Surrogate-model predictions

* V(110)/TaNi₂(110): surrogate r2SCAN+rVV10 work of separation 4.94 J/m²